Estimated by a model fitted to DFT

A tantalum–silicon defect pair (Ta(Ga)–Si(Ga)) in GaSb-I was studied in surrogate HSE06, where its pairing energy for neutral defects (positive = bound) equals 0.04 eV.